At the ML-r2SCAN+U level, a neutral O monovacancy in CoCdMg$_{3}$O$_{6}$ (C2/c, no. 15) (at the O-rich extreme) shows a formation energy E$_{f}$ of 2.55 eV.
At the ML-r2SCAN meta-GGA level, a neutral Lu monovacancy in LuZrS (P4/nmm, no. 129) (at the Lu-rich extreme) shows a formation energy E$_{f}$ of 1.99 eV.
According to ML-r2SCAN+rVV10, a neutral Ag monovacancy in ZnAg$_{2}$Na$_{4}$Cl$_{8}$ (I4/mmm, no. 139) (at the Ag-rich extreme) has a formation energy E$_{f}$ of 0.49 eV.
At the ML-DFT (PBEsol) level, a neutral U vacancy in Sr4La4PuUN8 (Amm2) (U-rich) shows a formation energy E$_{f}$ of 3.63 eV.
At the ML-r2SCAN meta-GGA level, a neutral Ta monovacancy in Ta$_{3}$S$_{4}$ (C2/m, no. 12) (at the Ta-rich extreme) shows a formation energy E$_{f}$ of 0.94 eV.
According to ML-r2SCAN meta-GGA, a neutral O monovacancy in Fe$_{2}$SrO$_{4}$ (Fd-3m, no. 227) (at the O-rich extreme) has a formation energy E$_{f}$ of 4.03 eV.
At the ML-r2SCAN+rVV10 level, a neutral Br monovacancy in BaGe$_{2}$Br$_{6}$ (C2/m, no. 12) (at the Br-rich extreme) shows a formation energy E$_{f}$ of 2.72 eV.
At the ML-r2SCAN meta-GGA level, a neutral Bi monovacancy in BiBaLi$_{7}$ (P3m1, no. 156) (at the Bi-rich extreme) shows a formation energy E$_{f}$ of 3.07 eV.
At the ML-DFT (PBEsol) level, a neutral O monovacancy in Hf$_{24}$RhO$_{47}$ (P1, no. 1) (at the O-rich extreme) shows a formation energy E$_{f}$ of 3.92 eV.
At the ML-r2SCAN meta-GGA level, a neutral Ni vacancy in Ni5Ge3 (R-3m) (Ni-rich) shows a formation energy E$_{f}$ of 0.36 eV.
According to ML-r2SCAN+rVV10, a neutral Ga monovacancy in AgGaS$_{2}$ (silver thiogallate) (I-42d, no. 122) (at the Ga-rich extreme) has a formation energy E$_{f}$ of 4.76 eV.
At the ML-r2SCAN meta-GGA level, a neutral Mo vacancy in Mo (P63/mmc) (Mo-rich) shows a formation energy E$_{f}$ of 3.05 eV.
According to ML-r2SCAN+rVV10, a neutral Ge vacancy in GeAs4S7 (P-3m1) (Ge-rich) has a formation energy E$_{f}$ of 0.71 eV.
According to ML-r2SCAN meta-GGA, a neutral N monovacancy in VTi$_{6}$Hf$_{2}$N$_{9}$ (R3m, no. 160) (at the N-rich extreme) has a formation energy E$_{f}$ of 2.12 eV.
At the ML-r2SCAN meta-GGA level, a neutral N monovacancy in MnNBr$_{3}$ (C2/m, no. 12) (at the N-rich extreme) shows a formation energy E$_{f}$ of 1.99 eV.
At the ML-r2SCAN meta-GGA level, a neutral Al monovacancy in Al$_{4}$GeC$_{4}$ (P6$_{3}$mc, no. 186) (at the Al-rich extreme) shows a formation energy E$_{f}$ of 3.72 eV.
At the ML-r2SCAN meta-GGA level, a neutral Mo monovacancy in orthorhombic indium molybdate (at the Mo-rich extreme) shows a formation energy E$_{f}$ of 12.16 eV.
At the ML-r2SCAN meta-GGA level, a neutral P monovacancy in Sc$_{6}$P$_{2}$Te$_{3}$S (C2/m, no. 12) (at the P-rich extreme) shows a formation energy E$_{f}$ of 4.34 eV.
According to ML-r2SCAN meta-GGA, a neutral Au monovacancy in Au$_{4}$MgBa$_{8}$ (C2/m, no. 12) (at the Au-rich extreme) has a formation energy E$_{f}$ of 1.39 eV.
According to ML-r2SCAN+U, a neutral Ti monovacancy in TiOTe (P2$_{1}$3, no. 198) (at the Ti-rich extreme) has a formation energy E$_{f}$ of 5.22 eV.
At the ML-r2SCAN meta-GGA level, a neutral Ba vacancy in BaMgWO5 (P21/c) (Ba-rich) shows a formation energy E$_{f}$ of 10.25 eV.
According to ML-r2SCAN meta-GGA, a neutral Mg monovacancy in GaCuMgLi (F-43m, no. 216) (at the Mg-rich extreme) has a formation energy E$_{f}$ of 0.68 eV.
According to ML-r2SCAN meta-GGA, a neutral Th monovacancy in ThNa$_{2}$AsSe$_{4}$ (Fddd, no. 70) (at the Th-rich extreme) has a formation energy E$_{f}$ of 6.88 eV.
At the ML-r2SCAN meta-GGA level, a neutral O vacancy in Ba3Y2Ir2O12 (Pn-3m) (O-rich) shows a formation energy E$_{f}$ of 2.47 eV.
According to ML-r2SCAN+rVV10, a neutral Cr monovacancy in Cr$_{2}$MnSe$_{4}$ (C2/m, no. 12) (at the Cr-rich extreme) has a formation energy E$_{f}$ of 2.99 eV.
According to ML-r2SCAN meta-GGA, a neutral Ba monovacancy in NiY$_{3}$La$_{9}$Sr$_{8}$Ba$_{2}$ (P3m1, no. 156) (at the Ba-rich extreme) has a formation energy E$_{f}$ of 1.12 eV.
At the ML-r2SCAN meta-GGA level, a neutral O monovacancy in IrCaO$_{4}$ (Pbcn, no. 60) (at the O-rich extreme) shows a formation energy E$_{f}$ of 2.16 eV.
At the ML-r2SCAN meta-GGA level, a neutral La vacancy in LaRe4Ge14 (P-4m2) (La-rich) shows a formation energy E$_{f}$ of 4.26 eV.
At the ML-r2SCAN meta-GGA level, a neutral Ta vacancy in K4Na3LiTa4Bi4O20 (Pm) (Ta-rich) shows a formation energy E$_{f}$ of 14.02 eV.
According to ML-r2SCAN+U, a neutral K vacancy in KCrF4 (Cmcm) (K-rich) has a formation energy E$_{f}$ of 5.52 eV.
At the ML-r2SCAN+U level, a neutral Hf monovacancy in HfGa$_{2}$O$_{5}$ (P-1, no. 2) (at the Hf-rich extreme) shows a formation energy E$_{f}$ of 16.01 eV.
According to ML-r2SCAN meta-GGA, a neutral Sc monovacancy in Bi$_{2}$Ag$_{9}$Ni$_{6}$Sc$_{3}$As$_{6}$ (Amm2, no. 38) (at the Sc-rich extreme) has a formation energy E$_{f}$ of 3.13 eV.